Estimates, from a fitted model

Columns: ML-estimated thermal conductivity [W m⁻¹ K⁻¹]; ML-estimated bulk modulus B [GPa]; ML-estimated formation enthalpy [eV atom⁻¹]; ML-estimated volume per atom [Å³]
GaTe3Si = 1.06, 32.9, -0.30, 29.6
Ce2FeCu = 6.0, 47.1, -0.12, 22.2
Sr3SbAs (Pmmn, orthorhombic) = 1.21, 35.5, -1.19, 34.6
AgPSe2 = 0.76, 38.3, -0.14, 22.3
Tl3NbS3.78Se0.22 = 0.385, 23.8, -0.68, 27.8
aluminum monoselenide = 14.3, 30.1, -0.98, 24.3
GaO3Sc = 11.5, 197, -3.11, 10.99
Hg0.23Zn0.77Te = 1.81, 47.0, -0.48, 29.1
NbTe0.4Se1.6 = 3.03, 47.8, -0.86, 22.8
Sr8.007Si0.4086Sn1.6344Bi7.949S24 = 0.54, 41.8, -1.15, 25.8
Al0.4In0.6Sb (P63mc) = 4.07, 51, -0.20, 31.9
selenium hexafluoride = 1.47, 6.9, -1.62, 14.77
Mn9Ni4N6 = 12.1, 144, -0.36, 10.57
EuIO3 = 2.16, 69, -2.00, 16.13
HSb3 (Im-3, cubic) = 5.3, 31.2, 0.09, 25.4
magnesium indium telluride = 1.36, 26.2, -0.59, 34.4
Cs2AgBiI5.94Cl0.06 = 0.295, 18.9, -0.97, 43.4
SmAgS2 = 0.94, 65, -1.53, 22.3
DyRbSe2 = 2.15, 39.8, -1.97, 30.2
MgCa2F6 = 4.79, 81, -4.12, 12.69
Ba1.008Mg0.984Cd0.002Fe0.003Ti0.003C2O6 = 2.97, 68, -2.43, 12.12
BiCs2F8Lu = 0.68, 38.1, -3.23, 18.49
PbHf0.1Ti0.9Yb0.002O3 = 1.98, 76, -2.54, 12.99
Mn2Hf2Gd2Se2S7 = 1.48, 65, -1.75, 23.0
Rb0.94Cs0.06SmS2 = 2.13, 43.6, -2.11, 28.6
Hf2La5K3O13 = 1.92, 93, -3.42, 16.52
Ca2YbSb2 = 1.79, 42.9, -1.20, 31.2
PH6S4N = 1.19, 12.0, -0.32, 14.24
Mn0.97Fe0.019V0.001Mg0.005CO3 (R-3c, rhombohedral) = 4.55, 111, -1.83, 10.28
Nd2Ge2Se7 = 0.84, 44.0, -1.19, 26.3
Mg2Ge0.07Si0.93 = 5.1, 55, -0.23, 21.4
BiYSe = 12.4, 68, -1.40, 26.6